bcc Ta, dilute-limit Rh incorporation
functional: ML-r²SCAN
ΔH_sol (elemental solute reference): -1.49 eV